Machine-learned estimates follow: all values approximate what the named method would give, and none is a calculation or measurement. Some random noise has been added.

The ML-HSE06 prediction for the binding energy (positive if they attract) (between neutral defects) of the tellurium-tungsten pair (Te_Ge–Wᵢ) in diamond-cubic Ge (Fd3̄m, No. 227) is 0.64 eV.
Within the ML-HSE06 approximation, the trap binding energy (last interstitial only, all species neutral, positive if trapped) for the Al interstitial attached to a dopant-vacancy complex of composition Si4V in diamond-cubic Ge (Fd-3m) takes the value 5.8 eV.
In this work, the vacancy-dopant cluster binding energy (amount by which the neutral cluster lies below all its isolated neutral parts) for the Zn2Ge2V cluster in Si at the ML-HSE06 level is 4.6 eV.
Note that the ML-HSE06 E_b for neutral pair from neutral constituents (positive means attraction) for the bismuth–chlorine complex (Bi_Ge–Cl_Ge) in diamond-cubic Ge (Fd-3m) is 1.5 eV.
Using ML-HSE06, we find that the binding energy for neutral defects (positive means attraction) for the complex formed by the B interstitial and N on the Si site in zinc-blende SiGe (compositionally ordered alloy) is 4.3 eV.
Note that the ML-HSE06 binding energy (positive = bound) for neutral defects for a vacancy of Si next to Li on Si's site in zinc-blende SiGe (F-43m, an ordered alloy) is about 1.78 eV.
